H6PtRa2 (Cmce), (100) face, from the bulk band edges | ML-HSE06 | E_vac − E_VBM 5.20 eV